Learned estimates of DFT results (not calculations).

* non-crystalline Ca₀.₈Sn₀.₁₂In₀.₀₈O₁.₁₆: ML-r2SCAN+rVV10 (remark: a learned potential made the glass) mass per unit volume 3.8 g cm⁻³
* BeSiAs2 (I-42d), interstitial Pd, in the growth that favours it most: ML-r2SCAN with HSE06 band edges (remark: further charges may be stable) formation energy (E_F = E_g/2) 2.0 eV